Compound & Method & Remark & n-type Schottky barrier height [eV] \\
\hline
ScAs(100)/CaSe(100) & ML-r2SCAN+rVV10 with HSE06 band edges & this method failed a lab check & 1.47 \\
Fm-3m TaN(100) on P-31m BaSb2O6(10-12) & ML-r2SCAN+rVV10 with HSE06 band edges & this method failed a lab check & 0.45 \\
Pt2B(0001)/ZnSe(111)A & ML-r2SCAN+rVV10 with HSE06 band edges & this method failed a lab check & 1.28 \\
ScSb(100)/BiOCl(001) & ML-r2SCAN+rVV10 with HSE06 band edges & this method failed a lab check & -0.32 \\